Estimates for ideal, clean interfaces

1. Cu(001)/C-terminated Ti$_{3}$AlC(001) (antiperovskite type) interface: surrogate r2SCAN+rVV10 (remark: this method has passed no lab check, and failed one on pairs that react) work of interfacial separation per unit area 2.87 J/m^2
2. Cu(100) (Fm$\bar{3}$m) on top of V$_{3}$B$_{4}$(001) (Immm): surrogate r2SCAN+rVV10 interface separation energy 3.57 J/m^2
3. I4/mmm In(110) on I4/mcm Ta2Ni(110): surrogate r2SCAN+rVV10 interface separation energy 3.07 J/m^2
4. Pmc21 ScAlN2(100) [wurtzite (11-20)] on R-3 ZnGeO3(0001): surrogate r2SCAN+rVV10 interface separation energy 1.69 J/m^2
5. Ag(111) (Fm$\bar{3}$m) on top of Cs$_{2}$TeCl$_{6}$(111) (Fm$\bar{3}$m): surrogate r2SCAN+rVV10 (remark: this method failed a lab check: work of separation) interface separation energy 0.35 J/m^2
6. YCu$_{5}$(10$\bar{1}$0) (P6/mmm) on top of TaO$_{2}$(100) (P4$_{2}$/mnm): surrogate r2SCAN+rVV10 interface separation energy 2.15 J/m^2
7. Cu$_{3}$Al(021) (Pmmn) on top of AgBr(111) (Fm$\bar{3}$m): surrogate r2SCAN+rVV10 (remark: this method failed a lab check: work of separation) interface separation energy 1.16 J/m^2
8. Ba$_{2}$BiSbO$_{6}$(10$\bar{1}$4) (R$\bar{3}$) on top of CaO(100) (Fm$\bar{3}$m): surrogate r2SCAN+rVV10 interface separation energy 0.84 J/m^2
9. CoSn(0001) (P6/mmm) on top of PtTe(0001) (R$\bar{3}$m): surrogate r2SCAN+rVV10 interface separation energy 1.55 J/m^2
10. CsPbBr$_{3}$(010) (Pnma) on top of LaOF(001) (P4/nmm): surrogate r2SCAN+rVV10 interface separation energy 0.72 J/m^2
11. P63/mmc TiSe(10-10) on Fm-3m K2O(110): surrogate r2SCAN+rVV10 (remark: this method failed a lab check: work of separation) interface separation energy 0.42 J/m^2
12. Ni(111) on HfGeO4(112) (scheelite structure): surrogate r2SCAN+rVV10 (remark: this method failed a lab check: a work of adhesion's change between two substrates) work of interfacial separation per unit area 2.01 J/m^2
13. NiB(111) (Cmcm) on top of Ru(0001) (P6$_{3}$/mmc): surrogate r2SCAN+rVV10 interface separation energy 4.48 J/m^2
14. LaMg(111) (Pm$\bar{3}$m) on top of Si$_{3}$N$_{4}$(10$\bar{1}$0) (P6$_{3}$/m): surrogate r2SCAN+rVV10 (remark: this method failed a lab check: work of separation) interface separation energy 2.87 J/m^2
15. Te$_{2}$SO$_{7}$(110) (Pmn2$_{1}$) on top of BeAl$_{2}$O$_{4}$(100) (Pnma): surrogate r2SCAN+rVV10 interface separation energy 1.16 J/m^2
16. V$_{3}$Sn(110) (Pm$\bar{3}$n) on top of RuSi(110) (P2$_{1}$3): surrogate r2SCAN+rVV10 (remark: this method failed a lab check: work of separation) interface separation energy 5.64 J/m^2
17. ZnS(100) (F$\bar{4}$3m) on top of GaP(100) (F$\bar{4}$3m): surrogate r2SCAN+rVV10 interface separation energy 2.5 J/m^2
18. Bi$_{3}$Se$_{4}$(0001) (R$\bar{3}$m) on top of Au(111) (Fm$\bar{3}$m): surrogate r2SCAN+rVV10 interface separation energy 0.74 J/m^2
19. Mo$_{3}$Si(111) (Pm$\bar{3}$n) on top of Hf(0001) (P6$_{3}$/mmc): surrogate r2SCAN+rVV10 interface separation energy 4.47 J/m^2
20. BaAg$_{5}$(0001) (P6/mmm) on top of BaSnO$_{3}$(110) (Pm$\bar{3}$m): surrogate r2SCAN+rVV10 (remark: this method failed a lab check: work of separation) interface separation energy 1.5 J/m^2
21. SiTe$_{2}$(0001) (P$\bar{3}$m1) on top of GaAs(110) (F$\bar{4}$3m): surrogate r2SCAN+rVV10 (remark: this method failed a lab check: work of separation) interface separation energy 0.25 J/m^2
22. Ni$_{2}$In$_{3}$(0001) (P$\bar{3}$m1) on top of CaF$_{2}$(111) (Fm$\bar{3}$m): surrogate r2SCAN+rVV10 (remark: this method failed a lab check: work of separation) interface separation energy 0.34 J/m^2
23. ThO$_{2}$(110) (Fm$\bar{3}$m) on top of Bi$_{2}$GeO$_{5}$(100) (Cmc2$_{1}$): surrogate r2SCAN+rVV10 interface separation energy 1.22 J/m^2
24. PaIr$_{3}$(100) (Pm$\bar{3}$m) on top of CdS(100) (F$\bar{4}$3m): surrogate r2SCAN+rVV10 (remark: this method failed a lab check: work of separation) interface separation energy 2.78 J/m^2